ML-r²SCAN+rVV10 predicts that amorphous Ge52As8Ag8S32 (remark: a learned potential made the glass) has an energy of formation of -0.02 eV/atom.